AlAuS₂ (#166), N on the S site (NS), Δμ at the growth limit of lowest defect ΔHf by ML-r2SCAN+rVV10 with HSE06 band edges (remark: further charges may be stable) => defect formation energy with EF halfway between the VBM and CBM 2.8 eV
BaLa₂O₄ (#227), Ba self-interstitial (Baᵢ), Δμ at the growth limit of lowest defect ΔHf by ML-r2SCAN with HSE06 band edges (remark: further charges may be stable) => defect formation energy with EF halfway between the VBM and CBM -0.4 eV
In₂O₇P₂ (#14), Fe on the P site (FeP) by an ML model of the study of a defect (r2SCAN, against HSE06's band edges) (remark: further charges may be stable) => defect formation enthalpy at mid-gap EF under the growth conditions most favourable to the defect 1.3 eV
CsGeLaS₄ (#11), As on the S site (AsS), Δμ at the growth limit of lowest defect ΔHf by ML-r2SCAN with HSE06 band edges (remark: further charges may be stable) => defect formation energy with EF halfway between the VBM and CBM 1.4 eV
BaGaNdO₄ (#19), K on the Ba site (KBa), Δμ at the growth limit of lowest defect ΔHf by ML-r2SCAN with HSE06 band edges (remark: further charges may be stable) => defect formation energy with EF halfway between the VBM and CBM -0.5 eV
Ta2MoO8 (P1), Cl on O's site, in the growth that favours it most by ML-r2SCAN with HSE06 band edges (remark: further charges may be stable) => defect formation energy with EF halfway between the VBM and CBM 0.4 eV
GaO₄V (#63), Cl on the O site (Cl(O)), Δμ at the growth limit of lowest defect ΔHf by ML-r2SCAN with HSE06 band edges (remark: further charges may be stable) => defect formation energy with EF halfway between the VBM and CBM 1.5 eV
SrY2Si3O10 (P-1), Hf on Y's site, in the growth that favours it most by ML-r2SCAN with HSE06 band edges (remark: further charges may be stable) => defect formation energy with EF halfway between the VBM and CBM -0.7 eV
CaIn₂O₄ (#62), In self-interstitial (Inᵢ), Δμ at the growth limit of lowest defect ΔHf by ML-r2SCAN with HSE06 band edges (remark: further charges may be stable) => defect formation energy with EF halfway between the VBM and CBM 2.3 eV
ScVO4 (I41/a), Mo on V's site by an ML model of the study of a defect (r2SCAN, against HSE06's band edges) (remark: further charges may be stable) => defect formation enthalpy at mid-gap EF under the growth conditions most favourable to the defect -1.1 eV
Bi₆Hf₅O₂₀S₅Tl₄ (#2), F on the O site (FO), Δμ at the growth limit of lowest defect ΔHf by ML-r2SCAN with HSE06 band edges (remark: further charges may be stable) => defect formation energy with EF halfway between the VBM and CBM 0.1 eV
KInSnCl6 (P312), As on K's site by an ML model of the study of a defect (r2SCAN+rVV10, against HSE06's band edges, with one trapped carrier's self-interaction removed) (remark: further charges may be stable) => defect formation enthalpy at mid-gap EF under the growth conditions most favourable to the defect 1.4 eV
CaP₂Si (#92), Fe on the Si site (FeSi) by an ML model of the study of a defect (r2SCAN, against HSE06's band edges) (remark: further charges may be stable) => defect formation enthalpy at mid-gap EF under the growth conditions most favourable to the defect 1.9 eV
Al₇N₈Y (#8), Zr on the Y site (ZrY), Δμ at the growth limit of lowest defect ΔHf by ML-r2SCAN with HSE06 band edges (remark: further charges may be stable) => defect formation energy with EF halfway between the VBM and CBM -0.8 eV
Dy₆Lu₄O₂₂Ru₂Sr₃ (#2), C interstitial defect (Cᵢ) by an ML model of the study of a defect (r2SCAN, against HSE06's band edges) (remark: further charges may be stable) => defect formation enthalpy at mid-gap EF under the growth conditions most favourable to the defect 4.1 eV
ordered ZnSe₀.₈S₀.₂ (#160), Sn on the Se site (SnSe), Δμ at the growth limit of lowest defect ΔHf by ML-r2SCAN with HSE06 band edges (remark: further charges may be stable) => defect formation energy with EF halfway between the VBM and CBM 2.4 eV